Estimates, from a fitted model

Columns: ML-estimated bandgap [eV]; ML-estimated average atomic volume [Å³]
HfV2SnO8 | 1.6, 11.12
Si0.2O0.8 | 6.1, 14.60
Mn2Fe2O5 | 1.7, 10.97
Cr2BeS4 (Fd-3m, No. 227) | 1.6, 16.33
Ag0.85Na0.15Br | 2.5, 25.5
V0.05W0.95Se2 | 1.5, 20.2
Cs2B2Se7 | 2.3, 29.1
CsFeO2 | 3.1, 18.61
P3Ir2Se3 | 1.3, 17.63
EuP0.25Sb0.75O4 | 3.4, 12.87
MnZn(GaN2)2 | 1.6, 11.41
SrRbInS3 | 3.3, 28.8
Cs2CdTe2 | 3.0, 44.6
Rb2Gd4Ag4Se9 | 1.7, 26.6
As1.95P0.05O3 | 3.9, 15.94
CsZnP | 1.6, 28.6